Estimates, from a fitted model

For each compound: ML-estimated average volume per atom [Å^3]; ML-estimated melting point T_m [K]
MnCo2Pb8F24, 14.72 937
K2Rb2B10O17, 12.46 1006
AlCo4H7S4O17, 10.42 827
CeCClO2, 16.54 1329
TaCo2AgGe3O11, 12.41 1467
LiNbBr2O8, 14.31 688
RbMnH4O2Cl4, 17.29 521
Rb2CdSi2Se6, 29.4 976
ZrS2WO9, 13.75 1028
VZn3Si3F23, 12.02 692
RbTbZnSe3, 28.5 1448
GaSb2 (space group Pa-3, no. 205), 27.5 755
SmSi2V (space group Cmcm, no. 63), 17.60 1887
LiTlPFO3, 14.59 833
K7HS4, 29.7 941
Sr2TiC10Br2O10, 16.70 936